These notes report only estimates from a machine-learned model of what the named methods would give, not calculations or measurements. Some random noise has been added.

With exchange and correlation described by ML-HSE06 hybrid DFT, the total binding energy for a cluster of two Ga and one Be substituted next to a vacancy in Ge (remark: all defects neutral) is 1.84 eV.
System: a nearest-neighbor Y_Ge–Hᵢ pair in zinc-blende Si₀.₅Ge₀.₅ (ordered alloy structure); functional: ML-HSE06 hybrid DFT; binding energy of the complex (neutral pair from neutral constituents, isolated defects minus complex): 2.2 eV.
At the ML-HSE06 hybrid DFT level, the binding energy of the complex (energy released on pairing) for neutral defects for an interstitial vanadium atom adjacent to an interstitial Al atom in wurtzite ZnO is 0.2 eV.
ML-r2SCAN meta-GGA puts the solute segregation energy (energy with the dopant at its preferred interface site less that with it in the semiconductor) for the Ca5Ge3/Si (110) heterointerface hosting an interstitial Sc atom (remark: an idealized interface) at -1.39 eV.
At the ML-r2SCAN meta-GGA level, the minimum segregation energy (interface minus semiconductor interior, at the most favourable site) for Bi on a host lattice site placed at the Y-on-Ge (111) interface (remark: an idealized interface) is -1.3 eV.
Estimated relaxed film-substrate work of separation for CuAu (101) bonded to YB6 (111) with Zr at a coverage of 0.39 ML in between (remark: this method has passed no lab check, and failed one on pairs that react) (ML-r²SCAN+rVV10): 2.79 J m-2.
Using ML-r2SCAN meta-GGA, we find that the work of separation (relaxed separated slabs minus the joined interface, per unit area, with the impurity on its preferred side) for TiAl (101) on Ti-terminated Ti5Si3 (10-11) with S impurities at 6.6e14 cm⁻² where the two meet (remark: not checked against measurements) is 1.7 J m-2.
Our ML-HSE06 hybrid DFT estimate of the pairing energy for neutral pair from neutral constituents (isolated defects minus complex) for B on Ge's site next to interstitial S in zinc-blende SiGe (F-43m, an ordered alloy) is 1.1 eV.
